Estimates for ideal, clean interfaces

{"compound": "P63/mmc Ti3SiC2(0001) on P-3m1 CaZn2As2(0001)", "method": "ML-r²SCAN+rVV10", "remark": "this method failed a lab check: work of separation", "work of interfacial separation [J/m2]": 2.78}
{"compound": "rhombohedral LaAlO3 (0001) covered by Ta2N (11-2-1)", "method": "ML-r²SCAN+rVV10", "remark": "this method failed a lab check: work of separation", "work of interfacial separation [J/m2]": 1.42}
{"compound": "P (010) covered by NiSb2 (101)", "method": "ML-r²SCAN+rVV10", "remark": "this method failed a lab check: work of separation", "work of interfacial separation [J/m2]": 0.41}
{"compound": "Rh (111)/B-terminated Mo2B (001)", "method": "ML-r²SCAN+rVV10", "remark": "this method has passed no lab check, and failed one on pairs that react", "work of separation (WoS) [J/m2]": 5}
{"compound": "Ni3Se2 (10-11) covered by CuAl2 (110)", "method": "ML-r²SCAN+rVV10", "work of interfacial separation [J/m2]": 1.77}
{"compound": "Al4CO4 (010) covered by IrO2 (101)", "method": "ML-r²SCAN+rVV10", "remark": "this method failed a lab check: work of separation", "work of interfacial separation [J/m2]": 1.81}
{"compound": "LiGa (100) covered by Cs (100)", "method": "ML-r²SCAN+rVV10", "work of interfacial separation [J/m2]": 0.54}
{"compound": "monoclinic MoO2 (100) covered by BaAg2 (011)", "method": "ML-r²SCAN+rVV10", "work of interfacial separation [J/m2]": 1.24}
{"compound": "trigonal La2O3 (0001) covered by SrZn2P2 (0001)", "method": "ML-r²SCAN+rVV10", "work of interfacial separation [J/m2]": 1.51}
{"compound": "P63/mmc BN(0001) on P63/mmc TlInS2(0001)", "method": "ML-r²SCAN+rVV10", "work of interfacial separation [J/m2]": 0.23}
{"compound": "ZnAl2Te4 (100) covered by MnO2 (110)", "method": "ML-r²SCAN+rVV10", "work of interfacial separation [J/m2]": 0.79}
{"compound": "W5Si3 (100) covered by TaSi2 (10-10)", "method": "ML-r²SCAN+rVV10", "work of interfacial separation [J/m2]": 3.43}
{"compound": "hexagonal ZnS (10-10) covered by Cu2CdGeS4 (010)", "method": "ML-r²SCAN+rVV10", "work of interfacial separation [J/m2]": 0.56}
{"compound": "Sb2Te3 (0001) covered by PbS (111)", "method": "ML-r²SCAN+rVV10", "work of interfacial separation [J/m2]": 0.31}
{"compound": "Im-3m V(110) on P63/mmc Ti(10-11)", "method": "ML-r²SCAN+rVV10", "work of interfacial separation [J/m2]": 4.57}
{"compound": "Mg2Sn (110) covered by NdCd (110)", "method": "ML-r²SCAN+rVV10", "remark": "this method failed a lab check: work of separation", "work of interfacial separation [J/m2]": 1.46}